Provenance: each value below was estimated by a machine-learned model emulating the named method, and none was calculated or measured. Some random noise has been added.

Turning to the Ta_Si substitutional defect directly beside an interstitial W atom in SiGe, ordered as zinc blende (the real alloy is random), the estimated HSE06 binding energy (separated minus paired, all defects neutral) amounts to about 1.75 eV.
The estimated HSE06 pair binding energy (energy of the isolated neutral defects minus that of the neutral pair) for one B atom in an interstitial position directly beside one As atom in place of a host N atom in AlN (P63mc) is 1.47 eV.
We consider Al(111) deposited over N at a dose of 6.8e14 cm^-2 on MgB-ended MgB2(10-14) (aluminium diboride structure) (remark: this method has passed no lab check, and failed one on pairs that react), for which the estimated r2SCAN+rVV10 relaxed separation work (lower of the values for leaving the impurity on the film or on the substrate) is 2.5 J/m².
Here the relaxed work of separation (cost per unit area of detaching the film, with the impurity on the more favourable face) for Nb(110) on ζ-Fe2N-type Mo2C(111) with 3.1 atoms of B per square nanometre between them (remark: not checked against measurements) is given by estimated r2SCAN as about 3.8 J/m2.
Turning to the K(110)-on-Hf-ended aluminium diboride-type HfB2(0001) interface carrying S at a dose of 1.0e15 cm^-2 (remark: not checked against measurements), the estimated r2SCAN impurity-modified work of separation amounts to 1.0 J/m².
With exchange and correlation described by estimated HSE06, the defect-pair binding energy (all species neutral, positive for attraction) for one Hf atom in an interstitial position and one Ta atom in place of a host Ge atom on neighbouring sites in SiGe, ordered as zinc blende (the real alloy is random) is about 1.7 eV.
Using estimated r2SCAN, we find that the segregation energy (final minus initial energy as the dopant leaves the semiconductor interior for the best interface site) for Al occupying one Ge site where Pt3Sn meets Ge(001) (remark: an idealized interface) is -1.4 eV.
Estimated HSE06 puts the pair dissociation energy (energy needed to split the neutral pair into isolated neutral defects) for a pair of adjacent defects in Cu2O comprising a single Si atom replacing O and an interstitial Co atom at about 1.8 eV.
When a defect pair in bulk 2H-WS2 with a single Sc atom replacing W next to a vacancy left by a missing S atom is treated with estimated HSE06, the pair binding energy (energy of the isolated neutral defects minus that of the neutral pair) is 0.46 eV.
